Estimates, from a fitted model

Columns: ML-estimated Debye characteristic temperature [kelvins]; ML-estimated melting point T_m [K]; ML-estimated shear modulus [GPa]; ML-estimated thermal conductivity λ [W/(m K)]; ML-estimated bulk modulus B [GPa]
NNi2Sn: 323 1203 57 31 150
Sr2Te0.36CuW0.64O6: 383 1847 57 2.2 130
Te0.3Ti0.7O2: 471 1517 56 2.1 110
CaGe2Ir3: 325 1971 88 16 180
Sr2Sb2I2OF2: 174 989 15.3 0.74 33
Fe2SrSb2: 213 1427 24.5 2.2 53
Sr0.3Ba0.7Pb3: 129 993 16.6 11 34
Co4La3Ge13: 342 1282 55 17 100